Learned estimates of DFT results for real and hypothetical materials (not simulated directly)

Au5AgZn4 (space group P4/mmm) / ML-r2SCAN / estimated band gap: 0.00 eV
La5Sn2O12 (space group C2/m) / ML-r2SCAN (remark: without LO-TO splitting) / maximum zone-center phonon frequency (no LO-TO splitting): 591 cm-1